{"formula": "amorphous Ta85N7O3H5 (at.%, 2.526 g/cm3)", "xc": "ML-r²SCAN+rVV10", "remark": "a learned potential made the glass", "energy of formation from the elements [eV atom⁻¹]": 0.07}